Estimated by a model fitted to DFT

Formula  Space group  System  Functional  Result
4H-silicon carbide  -  substitutional tellurium on the carbon site complexed with substitutional palladium on the carbon site  estimated HSE06 hybrid DFT  binding energy (positive means attraction) for Pd_C⁻¹ + Te_C⁺² ⇌ (Pd_C-Te_C)⁺¹ 1.04 eV
sapphire (alumina)  -  substitutional iron on the aluminum site complexed with substitutional beryllium on the aluminum site  surrogate HSE06 hybrid DFT  binding energy (positive means attraction) for Be_Al⁻¹ + Fe_Al⁰ ⇌ (Be_Al-Fe_Al)⁻¹ 0.21 eV
β-gallium oxide  C2/m  interstitial lithium atom complexed with substitutional niobium on the gallium site  ML-estimated HSE06 hybrid DFT  binding energy (positive means attraction) for neutral pair from neutral constituents 0.1 eV
monoclinic hafnium oxide  P2₁/c  interstitial hydrogen atom complexed with substitutional titanium on the hafnium site  estimated HSE06 hybrid DFT  binding energy (positive means attraction) for Ti_Hf⁻¹ + Hᵢ⁺¹ ⇌ (Ti_Hf-Hᵢ)⁰ 0.57 eV
w-aluminum nitride  -  substitutional zirconium on the aluminum site complexed with substitutional tin on the aluminum site  ML-HSE06 hybrid DFT  binding energy (positive means attraction) for neutral pair from neutral constituents 1.44 eV
germanium-I  -  interstitial copper atom complexed with a bismuth substitutional  ML-predicted HSE06 hybrid DFT  binding energy (positive means attraction) for Fermi energy at mid-gap -0.32 eV
2H-molybdenum disulfide  P6₃/mmc  substitutional zinc on the molybdenum site complexed with substitutional aluminum on the molybdenum site  ML-HSE06 hybrid DFT  binding energy (positive means attraction) for Al_Mo⁻¹ + Zn_Mo⁰ ⇌ (Al_Mo-Zn_Mo)⁻¹ 0.65 eV
zinc-blende GaAs  F-43m  Fe on Ga's site next to Sr on Ga's site  estimated HSE06 hybrid DFT  binding energy (positive means attraction) for Fermi energy at the valence band edge 0.3 eV
zircon-type ZrSiO₄  -  substitutional selenium on the oxygen site complexed with substitutional iron on the silicon site  surrogate HSE06 hybrid DFT  binding energy (positive means attraction) for Fermi energy at mid-gap 0.42 eV
wurtzite gallium nitride  P6₃mc  substitutional antimony on the gallium site complexed with substitutional fluorine on the nitrogen site  ML-HSE06 hybrid DFT  binding energy (positive means attraction) for Fermi energy at the conduction band edge 1.75 eV
β-silicon nitride  -  interstitial carbon atom complexed with substitutional cadmium on the silicon site  ML-estimated HSE06 hybrid DFT  binding energy (positive means attraction) for Cd_Si⁻¹ + Cᵢ⁺¹ ⇌ (Cd_Si-Cᵢ)⁰ 2.72 eV
HfSiO4  I41/amd  Si on Hf's site next to Sr on Hf's site  ML-estimated HSE06 hybrid DFT  binding energy (positive means attraction) for Fermi energy at the valence band edge 0.38 eV
cubic yttrium oxide  -  substitutional sulfur on the oxygen site complexed with substitutional carbon on the yttrium site  estimated HSE06 hybrid DFT  binding energy (positive means attraction) for neutral pair from neutral constituents 2.03 eV
BN  F-43m  Cu on B's site next to Y on B's site  ML-estimated HSE06 hybrid DFT  binding energy (positive means attraction) for Fermi energy at mid-gap 0.48 eV
rutile GeO2  P42/mnm  vacancy of O next to interstitial Ni  ML-predicted HSE06 hybrid DFT  binding energy (positive means attraction) for V_O⁺² + Niᵢ⁺¹ ⇌ (V_O-Niᵢ)⁺³ -0.45 eV
monoclinic ZrO2  P21/c  In on Zr's site next to La on Zr's site  ML-estimated HSE06 hybrid DFT  binding energy (positive means attraction) for In_Zr⁻¹ + La_Zr⁻¹ ⇌ (In_Zr-La_Zr)⁻² -0.03 eV
cubic zinc selenide  -  substitutional sodium on the zinc site complexed with substitutional carbon on the selenium site  ML-predicted HSE06 hybrid DFT  binding energy (positive means attraction) for neutral pair from neutral constituents 0.81 eV
α-quartz SiO2  P3221  Te on O's site next to a vacancy of O  ML-HSE06 hybrid DFT  binding energy (positive means attraction) for Te_O⁰ + V_O⁺² ⇌ (Te_O-V_O)⁺² 1.9 eV
zinc-blende InP  F-43m  Sn on In's site next to interstitial Cu  ML-estimated HSE06 hybrid DFT  binding energy (positive means attraction) for neutral pair from neutral constituents -0.29 eV
ordered Hf₀.₅Zr₀.₅O₂  Pc  substitutional iron on the zirconium site complexed with substitutional beryllium on the zirconium site, ordered alloy  ML-predicted HSE06 hybrid DFT  binding energy (positive means attraction) for Be_Zr⁰ + Fe_Zr⁺¹ ⇌ (Be_Zr-Fe_Zr)⁺¹ 0.76 eV
bixbyite In2O3  Ia-3  Sn on In's site next to interstitial K  ML-HSE06 hybrid DFT  binding energy (positive means attraction) for Sn_In⁺¹ + Kᵢ⁺¹ ⇌ (Sn_In-Kᵢ)⁺² -0.32 eV
cubic boron arsenide  -  substitutional zinc on the boron site complexed with substitutional beryllium on the boron site  ML-estimated HSE06 hybrid DFT  binding energy (positive means attraction) for Fermi energy at the valence band edge 0.49 eV
gallium antimonide-I  -  interstitial lithium atom complexed with substitutional silicon on the gallium site  ML-predicted HSE06 hybrid DFT  binding energy (positive means attraction) for Fermi energy at the valence band edge -0.28 eV
rhombohedral LaAlO3  R-3c  Si on O's site next to Sn on La's site  ML-estimated HSE06 hybrid DFT  binding energy (positive means attraction) for neutral pair from neutral constituents 2.49 eV